Compound	Space group	System	Functional	Remark	Result
orthorhombic CaSnO3(010) on cubic AlP(110), fit 2	-	-	ML-r²SCAN+rVV10	this method failed a lab check	ideal work of separation 1.8 J m-2
Y4Hf2Nb5Ga12Co2	P63/mmc	-	ML-r2SCAN	-	enthalpy of formation -0.6 eV per atom
C6H11I3Re2	P-1	-	ML-r²SCAN+rVV10	-	CBM effective mass 8 m_0
Cs2Gd3Lu3SeS9	P-1	-	ML-r2SCAN	-	enthalpy of formation -2.2 eV per atom
Ta3Ti/amorphous ZrO2 interface	-	-	ML-r2SCAN	a learned potential made the glass	work of separation with slabs frozen at the interface geometry 4.0 J m-2
Hf2NbAu3	Pmma	neutral niobium vacancy defect (Vac_Nb), Nb-rich regime	ML-r2SCAN	-	defect formation enthalpy ΔHf 1.6 eV
Sc3B5Bi	P-6m2	-	ML-r2SCAN	-	intrinsic resistivity at 300 K 17 μΩ·cm
K4SnSe4	Pnma	potassium antisite on the selenium site (K_Se)	ML-r²SCAN with HSE06 band edges	further charges may be stable	trap level Et − Ev (0/−) 2.1 eV
CaMg4In2	P42/mnm	(100) surface plane	ML-r2SCAN	-	work function φ 3.2 eV
Al0.1875Ga0.8125As0.9375Sb0.0625/Ge heterostructure grown on Al0.375Ga0.625As(001)	-	-	ML-HSE06 + spin-orbit coupling	this method failed a lab check	hole barrier from the first layer into the second layer -0.6 eV
AgBiS2	I41/amd	Bi vacancy, in the growth that favours it most	ML-r²SCAN with HSE06 band edges	further charges may be stable	defect formation energy E^f for a mid-gap Fermi level 0.4 eV
amorphous Fe0.65Si0.21B0.14	-	-	ML-r2SCAN	a learned potential made the glass	ΔE_form -0.1 eV per atom
BaCaBeNP	Cmc21	-	ML-HSE06	-	estimated E_gap 1.4 eV
VPt3 deposited on diamond(111)	-	-	ML-r²SCAN with HSE06 band edges	this method failed a lab check	electron injection barrier 4.2 eV
AuPb2 deposited on Si(111), with Pt segregated at the interface	-	-	ML-r²SCAN with HSE06 band edges	this method failed a lab check	electron injection barrier 0.7 eV
NiRuSe2	P2/c	-	ML-r2SCAN	-	enthalpy of formation -0.2 eV per atom